Surrogate-model predictions

bulk 2H-MoS2 in No. 194, Ta_i diffusion, 2+ charge state; ML-DFT (r2SCAN); migration barrier 1.65 eV
orthorhombic Si2N2O in No. 36, Ti_i diffusion, neutral charge state; ML-predicted DFT (r2SCAN); migration barrier 0.86 eV
wurtzite GaN in No. 186, Fe_i diffusion, 3+ charge state; ML-predicted DFT (r2SCAN); migration barrier 1.48 eV
wurtzite AlN in No. 186, Mn_i diffusion, 3+ charge state; ML-estimated DFT (r2SCAN); migration barrier 2.13 eV
rutile SnO2 in No. 136, C_i diffusion, 2- charge state; ML-predicted DFT (r2SCAN); migration barrier 1.49 eV
bixbyite Y2O3 in No. 206, Pd_i diffusion, 4+ charge state; ML-predicted hybrid DFT (HSE06); migration barrier 1.9 eV
TiSi2 in Fddd, Hf migration by the vacancy mechanism, C54, on Si's site, paired with a vacancy of Si; ML-estimated DFT (r2SCAN); migration barrier 1.67 eV
zinc-blende BN in No. 216, Be_i diffusion, neutral charge state; ML-DFT (r2SCAN); migration barrier 1.4 eV
In2O3 in Ia-3, Fe migration by the interstitial mechanism, bixbyite, charge +4; ML-hybrid DFT (HSE06); migration barrier 1.17 eV
zinc-blende CdTe in No. 216, S_i diffusion, 2+ charge state; ML-estimated DFT (r2SCAN); migration barrier 0.89 eV
monoclinic HfO2 in No. 14, W_i diffusion, 6+ charge state; estimated DFT (r2SCAN); migration barrier 2.54 eV
rhombohedral YOF in No. 166, N_i diffusion, 1- charge state; ML-predicted hybrid DFT (HSE06); migration barrier 1.9 eV
fluorite-type CaF2 in No. 225, Ga_i diffusion, 1+ charge state; surrogate hybrid DFT (HSE06); migration barrier 1.11 eV
Si in Fd-3m, Nb migration by the vacancy mechanism, diamond-cubic, on Si's site, paired with a vacancy of Si, charge -1; surrogate DFT (r2SCAN); migration barrier 2.09 eV
α-quartz GeO2 in No. 152, P_i diffusion, 3+ charge state; surrogate DFT (r2SCAN); migration barrier 1.31 eV
zinc-blende BAs in No. 216, Zr_i diffusion, 2+ charge state; ML-hybrid DFT (HSE06); migration barrier 2.61 eV
β-Si3N4 in No. 176, Cr_i diffusion, 3+ charge state; estimated DFT (r2SCAN); migration barrier 0.61 eV
monoclinic ZrO2 in No. 14, W_i diffusion, 3+ charge state; surrogate DFT (r2SCAN); migration barrier 2.6 eV
ordered crystalline InGaZnO4 in No. 10, Mn_i diffusion, 4+ charge state; ML-predicted DFT (r2SCAN); migration barrier 1.47 eV
SiC in F-43m, Mn migration by the vacancy mechanism, 3C, on C's site, paired with a vacancy of C, charge -2; ML-hybrid DFT (HSE06); migration barrier 4.6 eV
YF3 in Pnma, Sb migration by the interstitial mechanism, orthorhombic, charge -1; estimated DFT (r2SCAN); migration barrier 0.63 eV
zinc-blende ZnS in No. 216, Ga_i diffusion, 3+ charge state; estimated DFT (r2SCAN); migration barrier 1.32 eV
SnO in P4/nmm, Br migration by the interstitial mechanism, tetragonal, charge -1; estimated DFT (r2SCAN); migration barrier 0.37 eV
garnet Y3Al5O12 in No. 230, diffusion of oxygen-site arsenic via oxygen vacancies, 1+ charge state; surrogate hybrid DFT (HSE06); migration barrier 2.08 eV
SiGe in F-43m, Mn migration by the interstitial mechanism, ordered zinc-blende, charge -1; estimated hybrid DFT (HSE06); migration barrier 0.73 eV
rhombohedral LaAlO3 in No. 167, Mn_i diffusion, 2+ charge state; ML-estimated DFT (r2SCAN); migration barrier 1.41 eV
anatase TiO2 in No. 141, Pd_i diffusion, 3+ charge state; ML-estimated DFT (r2SCAN); migration barrier 1.22 eV
α-quartz SiO2 in No. 154, Se_i diffusion, 2- charge state; surrogate hybrid DFT (HSE06); migration barrier 0.59 eV
fcc Rh in No. 225, diffusion of rhodium-site indium via rhodium vacancies; ML-DFT (r2SCAN); migration barrier 1.99 eV
zinc-blende ZnTe in No. 216, diffusion of zinc-site beryllium via zinc vacancies, 2- charge state; surrogate DFT (r2SCAN); migration barrier 1.43 eV
β-Ga2O3 in No. 12, He_i diffusion, neutral charge state; ML-estimated DFT (r2SCAN); migration barrier 0.55 eV
rhombohedral LiTaO3 in No. 161, Ni_i diffusion, 3+ charge state; ML-predicted DFT (r2SCAN); migration barrier 2.09 eV